Machine-learning estimates, not calculations

face-centered cubic Pb(100)/tetragonal Fe₂B(001) was studied in estimated r2SCAN+rVV10, where its work of separation W_sep equals 2.3 J/m2.

the Rh(111)–C-ended antiperovskite-structured Ti₃AlC(111) interface was studied in estimated r2SCAN+rVV10 (remark: this method has passed no lab check, and failed one on pairs that react), where its work of separation W_sep equals 5.4 J/m2.

tetragonal NbP(103)/cubic Mg₂Si(111) was studied in estimated r2SCAN+rVV10 (remark: this method failed a lab check: work of separation), where its work of separation W_sep equals 1.2 J/m2.

Within estimated r2SCAN+rVV10, hexagonal Hf₅Si₃(101̄0)/orthorhombic LaInO₃(100) (remark: this method failed a lab check: work of separation) is found to have a work of separation W_sep of 3.5 J/m2.

Within estimated r2SCAN+rVV10, hexagonal close-packed Os(101̄1)/γ-Ni(111) is found to have a work of separation W_sep of 5.5 J/m2.

Within estimated r2SCAN+rVV10, hexagonal AlB₂(101̄2)/monoclinic Ta₂Te₃(201̄) is found to have a work of separation W_sep of 0.7 J/m2.

Within estimated r2SCAN+rVV10, cubic BaSnO₃(100)/rhombohedral KLuS₂(101̄4) is found to have a work of separation W_sep of 2 J/m2.

orthorhombic SrCaGe(100)/hexagonal perovskite Ba₅Nb₄O₁₅(0001) was studied in estimated r2SCAN+rVV10, where its work of separation W_sep equals 1.2 J/m2.

Within estimated r2SCAN+rVV10, the Ce(111)–Fe2P-structured Pd₂Si(0001) interface (remark: this method has passed no lab check, and failed one on pairs that react) is found to have a work of separation W_sep of 3.1 J/m2.

monoclinic TaAs₂(201̄)/cubic KBr(100) was studied in estimated r2SCAN+rVV10 (remark: this method failed a lab check: work of separation), where its work of separation W_sep equals 0.3 J/m2.

trigonal IrGe₄(0001)/hexagonal K₃Sb(0001) was studied in estimated r2SCAN+rVV10 (remark: this method failed a lab check: work of separation), where its work of separation W_sep equals 1.2 J/m2.

Within estimated r2SCAN+rVV10, orthorhombic SrSn(010)/rhombohedral As(0001) is found to have a work of separation W_sep of 0.8 J/m2.

Within estimated r2SCAN+rVV10, hexagonal Co(101̄0)/orthorhombic Bi₂O₂S(110) (remark: this method failed a lab check: work of separation) is found to have a work of separation W_sep of 1.6 J/m2.

Within estimated r2SCAN+rVV10, cubic Ni₃Ge(110)/cubic C(111) (remark: this method failed a lab check: work of separation) is found to have a work of separation W_sep of 4.9 J/m2.

Fd-3m NdPt2(100) on P63/mmc PtSn(10-10) was studied in estimated r2SCAN+rVV10, where its work of separation W_sep equals 2.6 J/m2.

cubic Mo₃Ge(111)/orthorhombic PtGe(011) was studied in estimated r2SCAN+rVV10, where its work of separation W_sep equals 3.6 J/m2.

face-centered cubic Au(100)/cubic RuAl(110) was studied in estimated r2SCAN+rVV10, where its work of separation W_sep equals 3.5 J/m2.

cubic LaCd(110)/hexagonal WN(101̄2) was studied in estimated r2SCAN+rVV10, where its work of separation W_sep equals 3 J/m2.

Within estimated r2SCAN+rVV10, orthorhombic ScSi(001)/trigonal SiTe₂(101̄0) is found to have a work of separation W_sep of 1.5 J/m2.

P63/mmc WB2(0001) on Fm-3m SrF2(111) was studied in estimated r2SCAN+rVV10 (remark: this method failed a lab check: work of separation), where its work of separation W_sep equals 0.7 J/m2.

Fd-3m C(100) on I-42d SiO2(110) was studied in estimated r2SCAN+rVV10, where its work of separation W_sep equals 3.2 J/m2.

Within estimated r2SCAN+rVV10, P213 OsSi(100) on R-3m YOF(0001) is found to have a work of separation W_sep of 0.7 J/m2.

Within estimated r2SCAN+rVV10, ζ-Fe2N-type W₂C(010)/B2 ThTe(111) is found to have a work of separation W_sep of 3.7 J/m2.

Within estimated r2SCAN+rVV10, the Pd(001)–B-ended CuAl2-structured W₂B(001) interface (remark: this method has passed no lab check, and failed one on pairs that react) is found to have a work of separation W_sep of 4.4 J/m2.

MgCu2-type HfMo₂(100)/tetragonal KGa₃(112) was studied in estimated r2SCAN+rVV10 (remark: this method failed a lab check: work of separation), where its work of separation W_sep equals 2.8 J/m2.

Within estimated r2SCAN+rVV10, the CuAu(101)–zircon-structured YPO₄(100) interface (remark: this method failed a lab check: a work of adhesion's change between two substrates) is found to have a work of separation W_sep of 0.7 J/m2.

P-1 HfZrO4(001) [baddeleyite (001)] on P63/m Si3N4(10-10) was studied in estimated r2SCAN+rVV10, where its work of separation W_sep equals 2.8 J/m2.

Within estimated r2SCAN+rVV10, rhombohedral perovskite LaCuO₃(112̄0)/orthorhombic BaNb₂O₆(010) (remark: this method failed a lab check: work of separation) is found to have a work of separation W_sep of 1.4 J/m2.

Within estimated r2SCAN+rVV10, orthorhombic BiTi₈O₇(010)/cubic MgSe(100) (remark: this method failed a lab check: work of separation) is found to have a work of separation W_sep of 0.8 J/m2.

Within estimated r2SCAN+rVV10, full-Heusler Co₂FeAl(111)/ζ-Fe2N-type W₂C(101) is found to have a work of separation W_sep of 5 J/m2.

P-Ti₃AlC(111)/orthorhombic Cu₂GeTe₃(010) was studied in estimated r2SCAN+rVV10, where its work of separation W_sep equals 2.3 J/m2.

Within estimated r2SCAN+rVV10, the AgMg(110)–Ti-ended 312 MAX-structured Ti₃SiC₂(0001) interface (remark: this method has passed no lab check, and failed one on pairs that react) is found to have a work of separation W_sep of 3 J/m2.